crystal & symmetry & theory & result \\
\hline
BaCr2SnS5 & C2/m & ML-HSE06 & electronic dielectric constant 7.73 \\
Ba1 Ca2 H12 N6 & Pna2$_1$ & ML-r2SCAN & electronic dielectric constant 2.89 \\
Na1 O4 Pt1 Rh1 & Imma & ML-r2SCAN & electronic contribution to the dielectric constant from r2SCAN 6.07 \\
Mg(OH)Cl (magnesium hydroxychloride) & P6$_3$mc & ML-r2SCAN and r2SCAN+rVV10 & electronic dielectric constant 2.69 \\